Rough figures, taken from calculations and perturbed at random.

Method: approximate hybrid DFT (HSE06); property: ΔEm ([0 1 0] direction); structure: Ar interstitial migration in aluminium oxide (C2/m, no. 12, θ-phase, neutral charge state); value: about 0.2 eV.
The predicted ΦBn for LaCu₂/InGaAs₂(110) (remark: this method failed its lab check), using approximate r2SCAN with HSE06 band edges, is -0.09 eV.
The predicted band offset CBM(MoSi₂N₄) − CBM(PbFI) for a vertical MoSi₂N₄/PbFI heterostructure of monolayers, using approximate r2SCAN+rVV10 with HSE06 band edges, is 0.65 eV.
In this work, the acceptor level (0/1-) above Ev for a defect pair of Cu incorporated on the Ga sublattice and Te incorporated on the As sublattice in gallium(III) arsenide at the approximate DFT (r2SCAN) level is about -0.03 eV.
In the case of a defect pair of Y incorporated on the Ge sublattice and an interstitial H atom in alpha-quartz germanium oxide (P3₁21, no. 152), the donor level (1+/0) above Ev from approximate PBE0 is 1.9 eV.
Evaluating the transition level (0/2-) above Ev for a defect pair of Zr incorporated on the Sc sublattice and an interstitial H atom in bixbyite scandium(III) oxide with approximate hybrid DFT (HSE06) gives 5.5 eV.
Note on Sn substituting for Ge or Si at the Ge/Si(111) heterointerface (0.65×10¹⁴ per cm²): dopant segregation energy (interface minus Si bulk) with approximate DFT (r2SCAN) is -0.1 eV.
Turning to Cd migration by the vacancy mechanism in ZnTe (F-43m, zinc-blende, on Zn's site, paired with a vacancy of Zn, charge -2), the approximate DFT (r2SCAN) max. ETS over solute jumps amounts to 0.7 eV.
What does approximate DFT (r2SCAN) give for the strongest segregation energy of rhodium containing dissolved cadmium at 700 kelvin? -0.8 eV.
Approximate dielectric-dependent hybrid + spin-orbit coupling puts the band offset CBM(SrHf₀.₇₅Sn₀.₂₅O₃) − CBM(Sr₀.₅Pb₀.₅Hf₀.₂₅Sn₀.₇₅O₃) for Sr0.5Pb0.5Hf0.25Sn0.75O3/SrHf0.75Sn0.25O3 on NdScO3(001) (remark: this method failed a lab check: barrier for electrons) at about 1.31 eV.
In the approximate r2SCAN (VASP, unrelaxed, k points: 8) description of Ga substituting for Si in plane 3 (site 3, 4 Si neighbors) at the a-Ni₀.₅₀Si₀.₅₀/Si interface, sample 4, the segregation energy E_seg from the bulk is about -0.1 eV.
The table lists the approximate DFT (r2SCAN) grain boundary segregation free energy for cobalt containing dissolved sulfur at 700 kelvin as -1.19 eV.
With the approximate DFT (r2SCAN) functional, the impurity segregation energy (interface minus bulk In₀.₅Ga₀.₅P) for Se replacing P at the interface between In₀.₅Al₀.₅P and the In₀.₅Ga₀.₅P(001) substrate (1.55×10¹⁴ per cm²) works out to about 0.05 eV.
